{"compound": "melilite Sr2CoGe2O7", "method": "ML-r2SCAN+U, with HSE06's ε∞", "static k value": 9.5}
{"compound": "SrHg3Ti4O12", "space_group": "R-3, #148", "method": "ML-r²SCAN", "r2SCAN electronic dielectric constant": 6.92}
{"compound": "melt-quenched amorphous Zr–Sb–Te–S (17 at.% Zr, 10 at.% Sb, 11 at.% Te and 62 at.% S)", "method": "ML-r2SCAN+rVV10", "remark": "a learned potential made the glass", "formation energy per atom (E_form) [eV per atom]": -0.62}
{"compound": "ScZn2", "space_group": "Fddd, #70", "method": "ML-r²SCAN", "incompressibility [GPa]": 86}
{"compound": "NaTlBr2", "space_group": "R-3m, #166", "method": "ML-r2SCAN+rVV10", "incompressibility [GPa]": 22.1}
{"compound": "BaSr3Cu8Mo8Cl8O24", "space_group": "P21, #4", "method": "ML-r²SCAN", "formation energy per atom [eV per atom]": -1.92}
{"compound": "GaN channel with an a-Al0.9Tm0.1O1.55 dielectric", "method": "ML-r2SCAN with hybrid band edges", "remark": "a learned potential made the glass; this method failed a lab check; 4f levels left out", "conduction band discontinuity (Al0.9Tm0.1O1.55 minus GaN) [eV]": 2.49}
{"compound": "Immm Na2PtO2(001) on P63mc InN(11-20)", "method": "ML-r2SCAN+rVV10", "remark": "this method failed a lab check", "ideal work of separation [J/m²]": 1.17}